ML estimates

We ran ML-DFT-PBEsol on HfZr3C2As2 [P21/m] and found that its net magnetic moment μ is 0.00 μB/atom.
When In2TlAs3 [I-4m2, No. 119] is calculated with ML-r2SCAN+rVV10, the phonon contribution to the Helmholtz free energy (T = 298 K) is -48 meV per atom.